Surrogate-model predictions

ML-predicted r²SCAN+rVV10 predicts that cubic GaAs(110)/rhombohedral Cs₂O(0001) has a work of separation of 0.3 J/m².
ML-predicted r²SCAN+rVV10 predicts that hexagonal Nd(0001)/monoclinic LaVO₄(001) (remark: this method failed a lab check: work of separation) has a work of separation of 1.7 J/m².
ML-predicted r²SCAN+rVV10 predicts that R3c BiAlO3(11-20) on R3m GeTe(11-20) has a work of separation of 0.9 J/m².
ML-predicted r²SCAN+rVV10 predicts that tetragonal AgLaOS(001)/orthorhombic GaO₂H(100) has a work of separation of 0.5 J/m².
ML-predicted r²SCAN+rVV10 gives MAX-phase Ti₂AlN(0001)/orthorhombic Ca₃VN₃(010) (remark: this method failed a lab check: work of separation) a work of separation of 2.1 J/m².
ML-predicted r²SCAN+rVV10 predicts that Zr(0001) bonded to LiF(001) (rock salt structure) (remark: this method failed a lab check: a work of adhesion's change between two substrates) has a work of separation of 0.5 J/m².
ML-predicted r²SCAN+rVV10 predicts that P63/mmc Ti2AlN(0001) on Pnma MoGe2(101) has a work of separation of 4.5 J/m².
ML-predicted r²SCAN+rVV10 gives orthorhombic VB(010)/orthorhombic CuTe(001) a work of separation of 2.3 J/m².
ML-predicted r²SCAN+rVV10 predicts that α-Pt₂Si(100)/orthorhombic InS(100) (remark: this method failed a lab check: work of separation) has a work of separation of 1.1 J/m².
ML-predicted r²SCAN+rVV10 predicts that Pm-3m NdZn(110) on R-3 BiI3(0001) (remark: this method failed a lab check: work of separation) has a work of separation of 1 J/m².
ML-predicted r²SCAN+rVV10 gives rock-salt NdTe(100)/cubic ErNiSb(110) (remark: this method failed a lab check: work of separation) a work of separation of 1.4 J/m².
ML-predicted r²SCAN+rVV10 gives cubic Ir(111)/rhombohedral RbSmO₂(0001) (remark: this method failed a lab check: work of separation) a work of separation of 0.6 J/m².
ML-predicted r²SCAN+rVV10 gives Pt₃Sn(111) bonded to Ta-terminated TaB₂(0001) (aluminium diboride structure) (remark: this method has passed no lab check, and failed one on pairs that react) a work of separation of 4.7 J/m².
ML-predicted r²SCAN+rVV10 gives hexagonal ZrNi₃(0001)/cubic LaH₂(111) a work of separation of 2.2 J/m².
ML-predicted r²SCAN+rVV10 predicts that cubic VN(100)/hexagonal Hf₅Si₃(0001) has a work of separation of 2.3 J/m².
ML-predicted r²SCAN+rVV10 predicts that Pu2C3-type Y₂C₃(100)/tetragonal LaOCl(001) (remark: this method failed a lab check: work of separation) has a work of separation of 0.7 J/m².
ML-predicted r²SCAN+rVV10 gives cubic LuNiSb(110)/cubic Ca₃SnO(100) a work of separation of 1.2 J/m².
ML-predicted r²SCAN+rVV10 gives Pd(001) bonded to MoO₂(010) (tugarinovite structure) (remark: this method has passed no lab check, and failed one on pairs that react) a work of separation of 1.6 J/m².
ML-predicted r²SCAN+rVV10 predicts that tetragonal CuAlSe₂(101)/cubic Ca₃BiN(110) has a work of separation of 1 J/m².
ML-predicted r²SCAN+rVV10 gives tetragonal V₈N(100)/trigonal Co₂AlSi₂(112̄0) a work of separation of 4.6 J/m².
ML-predicted r²SCAN+rVV10 predicts that hexagonal MoC(101̄0)/orthorhombic CaTi₂O₄(010) has a work of separation of 2.7 J/m².
ML-predicted r²SCAN+rVV10 predicts that tetragonal HgI₂(001)/cubic CaTe(100) has a work of separation of 0.4 J/m².
ML-predicted r²SCAN+rVV10 predicts that hexagonal WC(101̄0)/tetragonal Mn₃Ga(001) has a work of separation of 4.4 J/m².
ML-predicted r²SCAN+rVV10 predicts that orthorhombic Mo₂C(010)/tetragonal InGaAs₂(112) [zincblende (110)] (remark: this method failed a lab check: work of separation) has a work of separation of 2.3 J/m².
ML-predicted r²SCAN+rVV10 gives orthorhombic ScGe₂(021)/hexagonal AuSn(101̄0) a work of separation of 1.3 J/m².
ML-predicted r²SCAN+rVV10 predicts that monoclinic ZnWO₄(110)/A-type Nd₂O₃(0001) has a work of separation of 1.6 J/m².
ML-predicted r²SCAN+rVV10 predicts that Cmcm LaRh(010) on Fm-3m Ir(111) has a work of separation of 3.3 J/m².
ML-predicted r²SCAN+rVV10 predicts that bcc Li(100)/orthorhombic FeAl₆(100) has a work of separation of 1.8 J/m².
ML-predicted r²SCAN+rVV10 predicts that orthorhombic SrSn(001)/cubic ScAl₃(110) has a work of separation of 1.4 J/m².
ML-predicted r²SCAN+rVV10 predicts that rhombohedral TlBiS₂(011̄2)/cubic Ge(110) has a work of separation of 1 J/m².
ML-predicted r²SCAN+rVV10 gives cubic Cu₃Au(110)/chalcopyrite CuInTe₂(110) (remark: this method failed a lab check: work of separation) a work of separation of 1.6 J/m².
ML-predicted r²SCAN+rVV10 gives hexagonal Sm(0001)/hexagonal ZnO(0001)A (remark: this method failed a lab check: work of separation) a work of separation of 3.6 J/m².